crystal	space group	case	functional	remark	result
Ge17Sb16Se67 glass	-	-	ML-r²SCAN+rVV10	a learned potential made the glass	density (d) 4.6 g/cm3
BiFeGeO5	No. 15	(100)-oriented surface, from the bulk band edges	ML-r²SCAN+U	-	valence band maximum below the vacuum level 6.7 eV
ML MoSSe (Se side down) supported on ZrSiS	-	-	ML-r²SCAN+rVV10 with HSE06 band edges	this method failed a lab check	electron barrier height 1.2 eV
CuAu (101)/C-terminated Ti3AlC (111) interface	-	-	ML-r²SCAN+rVV10	this method failed a lab check	interfacial work of separation 3.2 J m-2